Estimated by a model fitted to DFT

ML-r²SCAN+rVV10 gives tetragonal TaRu(101) grown on hexagonal Pd2Ge(11-21) a work of separation of 3.63 J m-2. ML-r²SCAN+rVV10 predicts that P4/mbm Nb3B2(110) on Im-3m Mo(100) has a work of separation of 5.18 J m-2. ML-r²SCAN+rVV10 predicts that I41/amd WB(001) on Cmcm ZrSi2(001) has a work of separation of 3.22 J m-2. ML-r²SCAN+rVV10 gives cubic TaC(100) grown on cubic MgAu(100) a work of separation of 2.78 J m-2. ML-r²SCAN+rVV10 gives tetragonal ZrSiSe(001) grown on orthorhombic Ti2Se(110) a work of separation of 1.79 J m-2. ML-r²SCAN+rVV10 gives rhombohedral Sb2Te2Se(0001) grown on trigonal CaIr2P2(10-10) a work of separation of 0.88 J m-2. ML-r²SCAN+rVV10 gives cubic NiSi2(111) grown on trigonal Mg4Ta2O9(0001) (remark: this method failed a lab check: work of separation) a work of separation of 0.55 J m-2. ML-r²SCAN+rVV10 predicts that hexagonal C(0001) grown on cubic PrMg2(111) has a work of separation of 0.83 J m-2. ML-r²SCAN+rVV10 predicts that cubic ThGe(100) grown on orthorhombic Ti3B4(001) has a work of separation of 2.14 J m-2. ML-r²SCAN+rVV10 predicts that P4/mmm MnGa(001) on Pnma Cr3C(001) has a work of separation of 5.01 J m-2. ML-r²SCAN+rVV10 predicts that Fm-3m Ca(111) on I-42d MgSiAs2(110) (remark: this method failed a lab check: work of separation) has a work of separation of 1.76 J m-2. ML-r²SCAN+rVV10 gives I4/mmm In(001) on P6/mmm YB2(10-11) a work of separation of 1.81 J m-2.